Estimates for ideal, clean interfaces

{"compound": "cubic Co2MnSi(110)/chalcopyrite MgGeP2(001) interface", "method": "ML-predicted r²SCAN+rVV10", "remark": "this method failed a lab check: work of separation", "work of separation per unit area [J m⁻²]": 2.44}
{"compound": "tetragonal CoPt(101)/orthorhombic CaSO4(100) interface", "method": "ML-predicted r²SCAN+rVV10", "remark": "this method failed a lab check: work of separation", "work of separation per unit area [J m⁻²]": 0.44}
{"compound": "Immm Nb3B4(001) on R-3m Y2C(10-14)", "method": "ML-predicted r²SCAN+rVV10", "work of separation per unit area [J m⁻²]": 2.76}
{"compound": "cubic AgBr(110)/orthorhombic Ba3P4(010) interface", "method": "ML-predicted r²SCAN+rVV10", "work of separation per unit area [J m⁻²]": 1.13}
{"compound": "M-LiTa3O8(010)/orthorhombic BaI2(001) interface", "method": "ML-predicted r²SCAN+rVV10", "work of separation per unit area [J m⁻²]": 0.69}
{"compound": "orthorhombic CoB(210)/trigonal Ce2N2Se(01-11) interface", "method": "ML-predicted r²SCAN+rVV10", "remark": "this method failed a lab check: work of separation", "work of separation per unit area [J m⁻²]": 1.94}
{"compound": "hexagonal VB2(10-11)/tetragonal Y2BiO2(101) interface", "method": "ML-predicted r²SCAN+rVV10", "work of separation per unit area [J m⁻²]": 1.19}
{"compound": "Fm-3m VN(100) on Fm-3m Mg2Si(110)", "method": "ML-predicted r²SCAN+rVV10", "remark": "this method failed a lab check: work of separation", "work of separation per unit area [J m⁻²]": 1.14}
{"compound": "orthorhombic PtSi(101)/body-centered tetragonal In(101) interface", "method": "ML-predicted r²SCAN+rVV10", "work of separation per unit area [J m⁻²]": 1.85}
{"compound": "B-terminated AlB2(0001) with a Li(110) overlayer", "method": "ML-predicted r²SCAN+rVV10", "remark": "this method has passed no lab check, and failed one on pairs that react", "interface separation energy [J m⁻²]": 3.57}
{"compound": "monoclinic TaSb2(001)/CsCl-type TbZn(100) interface", "method": "ML-predicted r²SCAN+rVV10", "work of separation per unit area [J m⁻²]": 3.13}
{"compound": "cubic Sr3SnO(110)/bcc Li(110) interface", "method": "ML-predicted r²SCAN+rVV10", "work of separation per unit area [J m⁻²]": 0.88}
{"compound": "WO3(001) with a Be(0001) overlayer", "method": "ML-predicted r²SCAN+rVV10", "remark": "this method failed a lab check: a work of adhesion's change between two substrates", "interface separation energy [J m⁻²]": 1.53}
{"compound": "hexagonal WN(0001)/β-Ta2N(0001) interface", "method": "ML-predicted r²SCAN+rVV10", "work of separation per unit area [J m⁻²]": 6.76}
{"compound": "tetragonal Mo2B(001)/orthorhombic Bi2GeO5(100) interface", "method": "ML-predicted r²SCAN+rVV10", "remark": "this method failed a lab check: work of separation", "work of separation per unit area [J m⁻²]": 3.78}
{"compound": "VB(111) with a K(110) overlayer", "method": "ML-predicted r²SCAN+rVV10", "remark": "this method has passed no lab check, and failed one on pairs that react", "interface separation energy [J m⁻²]": 1.09}
{"compound": "antiperovskite Ti3AlN(111)/CrB-type NiB(110) interface", "method": "ML-predicted r²SCAN+rVV10", "work of separation per unit area [J m⁻²]": 4.44}
{"compound": "cubic YPt3(100)/tetragonal HfH2(101) interface", "method": "ML-predicted r²SCAN+rVV10", "work of separation per unit area [J m⁻²]": 4.13}
{"compound": "Pnma PtSi(011) on Fm-3m ErAs(100)", "method": "ML-predicted r²SCAN+rVV10", "work of separation per unit area [J m⁻²]": 1.53}
{"compound": "β-Mo2N(100)/tetragonal NbAs(103) interface", "method": "ML-predicted r²SCAN+rVV10", "work of separation per unit area [J m⁻²]": 2.72}
{"compound": "trigonal CaMg2Sb2(10-11)/cubic Ar(100) interface", "method": "ML-predicted r²SCAN+rVV10", "work of separation per unit area [J m⁻²]": 0.14}
{"compound": "orthorhombic PtGe2(010)/triclinic Nb2Se9(001) interface", "method": "ML-predicted r²SCAN+rVV10", "remark": "this method failed a lab check: work of separation", "work of separation per unit area [J m⁻²]": 0.71}
{"compound": "CrB-type NiB(010)/FeB-type ZrGe(010) interface", "method": "ML-predicted r²SCAN+rVV10", "work of separation per unit area [J m⁻²]": 2.77}
{"compound": "orthorhombic CrB(111)/cubic SrMg(100) interface", "method": "ML-predicted r²SCAN+rVV10", "work of separation per unit area [J m⁻²]": 2.31}
{"compound": "Fm-3m Ag(110) on I4/mmm Bi2O2Se(103)", "method": "ML-predicted r²SCAN+rVV10", "remark": "this method failed a lab check: work of separation", "work of separation per unit area [J m⁻²]": 0.99}
{"compound": "tetragonal ZrH2(112)/rock-salt TbTe(100) interface", "method": "ML-predicted r²SCAN+rVV10", "work of separation per unit area [J m⁻²]": 1.31}
{"compound": "hexagonal Ta5N6(0001)/hexagonal Co(0001) interface", "method": "ML-predicted r²SCAN+rVV10", "work of separation per unit area [J m⁻²]": 3.06}
{"compound": "tetragonal PrOI(001)/rhombohedral RbTmO2(0001) interface", "method": "ML-predicted r²SCAN+rVV10", "work of separation per unit area [J m⁻²]": 0.15}
{"compound": "cubic HoTe(100)/hexagonal YB2(10-11) interface", "method": "ML-predicted r²SCAN+rVV10", "work of separation per unit area [J m⁻²]": 1.45}
{"compound": "Fm-3m Pb(100) on P63mc InN(10-10)", "method": "ML-predicted r²SCAN+rVV10", "remark": "this method failed a lab check: work of separation", "work of separation per unit area [J m⁻²]": 1.2}
{"compound": "monoclinic Pt3Si(10-1)/cubic Fe4N(110) interface", "method": "ML-predicted r²SCAN+rVV10", "work of separation per unit area [J m⁻²]": 4.52}
{"compound": "O-terminated PtCoO2(01−11) with an In(101) overlayer", "method": "ML-predicted r²SCAN+rVV10", "remark": "this method has passed no lab check, and failed one on pairs that react", "interface separation energy [J m⁻²]": 2.06}